Surrogate-model predictions

When the antimony–phosphorus complex (Sb_Si–P_C) in 4H-carborundum is calculated with ML-predicted DFT-HSE06, the complex binding energy (isolated defects minus complex) for neutral defects is 0.18 eV.
When the oxygen–indium complex (O_i–In_Hf) in monoclinic hafnium dioxide is calculated with estimated DFT-HSE06, the complex binding energy (isolated defects minus complex) for In_Hf^- + O_i^2- ⇌ (In_Hf-O_i)^3- is -0.25 eV.